a film of RuAl(110) on wurtzite-type ZnO(11−20) was studied in ML-r2SCAN+rVV10 (remark: this method failed a lab check), where its work of separation W_sep equals 1.82 J/m^2.

Within ML-r2SCAN+rVV10, Al(001) on ZrSiO4(100) (zircon structure) (remark: this method failed a lab check) is found to have a work of separation W_sep of 0.81 J/m^2.

a film of NiAl(110) on Al-terminated 211 MAX-type Ti2AlC(0001) was studied in ML-r2SCAN+rVV10 (remark: this method failed a lab check), where its work of separation W_sep equals 2.91 J/m^2.

Within ML-r2SCAN+rVV10, a film of TiN(001) on spinel-type MgGa2O4(001) (remark: this method failed a lab check) is found to have a work of separation W_sep of 1.25 J/m^2.

Within ML-r2SCAN+rVV10, a film of Ir(001) on FeSi-type RhSi(110) (remark: this method failed a lab check) is found to have a work of separation W_sep of 4.49 J/m^2.

a film of W(110) on TiSi2(001) (C49 type) was studied in ML-r2SCAN+rVV10 (remark: this method failed a lab check), where its work of separation W_sep equals 4.65 J/m^2.

a film of Nb(110) on FeB-type TiSi(001) was studied in ML-r2SCAN+rVV10 (remark: this method failed a lab check), where its work of separation W_sep equals 3.78 J/m^2.

a film of Ru(0001) on molybdenum disilicide-type MoSi2(101) was studied in ML-r2SCAN+rVV10 (remark: this method failed a lab check), where its work of separation W_sep equals 4.70 J/m^2.

a film of Cu3Au(111) on fluorite-type PbF2(110) was studied in ML-r2SCAN+rVV10 (remark: this method failed a lab check), where its work of separation W_sep equals 0.53 J/m^2.

Within ML-r2SCAN+rVV10, CuZn(110) on TaSi2(10−11) (C40 structure) (remark: this method failed a lab check) is found to have a work of separation W_sep of 2.82 J/m^2.

a film of Ag(001) on CuAl2-type Ni2B(101) was studied in ML-r2SCAN+rVV10 (remark: this method failed a lab check), where its work of separation W_sep equals 2.73 J/m^2.

Within ML-r2SCAN+rVV10, a film of CuZn(110) on rutile-type OsO2(110) (remark: this method failed a lab check) is found to have a work of separation W_sep of 2.02 J/m^2.

a film of TiAl(101) on scheelite-type CaMoO4(001) was studied in ML-r2SCAN+rVV10 (remark: this method failed a lab check), where its work of separation W_sep equals 1.80 J/m^2.

Within ML-r2SCAN+rVV10, a film of Rh(111) on ruthenium diboride-type OsB2(110) (remark: this method failed a lab check) is found to have a work of separation W_sep of 4.60 J/m^2.

Ni(001) on Zr-ended ZrB2(0001) (aluminium diboride structure) was studied in ML-r2SCAN+rVV10 (remark: this method failed a lab check), where its work of separation W_sep equals 5.24 J/m^2.

Co(0001) on VC(001) (rock salt structure) was studied in ML-r2SCAN+rVV10 (remark: this method failed a lab check), where its work of separation W_sep equals 3.18 J/m^2.

Within ML-r2SCAN+rVV10, a film of Ta(110) on andalusite-type Al2SiO5(001) (remark: this method failed a lab check) is found to have a work of separation W_sep of 1.59 J/m^2.

Within ML-r2SCAN+rVV10, a film of NiAl(110) on scheelite-type CaMoO4(112) (remark: this method failed a lab check) is found to have a work of separation W_sep of 0.70 J/m^2.

a film of CuAu(101) on α-MoB-type MoB(110) was studied in ML-r2SCAN+rVV10 (remark: this method failed a lab check), where its work of separation W_sep equals 2.86 J/m^2.

Within ML-r2SCAN+rVV10, a film of Cd(0001) on Zr-terminated orthorhombic perovskite-type SrZrO3(101) (remark: this method failed a lab check) is found to have a work of separation W_sep of 0.69 J/m^2.

Within ML-r2SCAN+rVV10, Zr(0001) on NiGe(111) (MnP structure) (remark: this method failed a lab check) is found to have a work of separation W_sep of 3.75 J/m^2.

a film of CoAl(110) on aluminium diboride-type ScB2(10−11) was studied in ML-r2SCAN+rVV10 (remark: this method failed a lab check), where its work of separation W_sep equals 3.31 J/m^2.

Within ML-r2SCAN+rVV10, a film of Pd(111) on FeSi-type RhSi(001) (remark: this method failed a lab check) is found to have a work of separation W_sep of 3.78 J/m^2.

a film of TiAl(101) on La-terminated X1 oxyorthosilicate-type La2SiO5(010) was studied in ML-r2SCAN+rVV10 (remark: this method failed a lab check), where its work of separation W_sep equals 1.29 J/m^2.

Within ML-r2SCAN+rVV10, a film of Ba(110) on zabuyelite-type Li2CO3(001) (remark: this method failed a lab check) is found to have a work of separation W_sep of 0.39 J/m^2.

a film of Al(001) on GeO2(110) (rutile type) was studied in ML-r2SCAN+rVV10 (remark: this method failed a lab check), where its work of separation W_sep equals 1.68 J/m^2.

Within ML-r2SCAN+rVV10, a film of Na(110) on SiO2(101) (α-cristobalite type) (remark: this method failed a lab check) is found to have a work of separation W_sep of 0.20 J/m^2.

Tl(0001) on MoSi-ended Mo3Si(001) (A15 structure) was studied in ML-r2SCAN+rVV10 (remark: this method failed a lab check), where its work of separation W_sep equals 1.80 J/m^2.

Within ML-r2SCAN+rVV10, a film of Mo(110) on sinoite-type Si2N2O(010) (remark: this method failed a lab check) is found to have a work of separation W_sep of 2.87 J/m^2.

Within ML-r2SCAN+rVV10, a film of Ni(001) on Hf-terminated aluminium diboride-type HfB2(0001) (remark: this method failed a lab check) is found to have a work of separation W_sep of 5.51 J/m^2.

a film of Pd(111) on TiO2-terminated cubic perovskite-type BaTiO3(001) was studied in ML-r2SCAN+rVV10 (remark: this method failed a lab check), where its work of separation W_sep equals 1.50 J/m^2.

a film of Ba(110) on anti-anatase-type Mo2N(001) was studied in ML-r2SCAN+rVV10 (remark: this method failed a lab check), where its work of separation W_sep equals 1.73 J/m^2.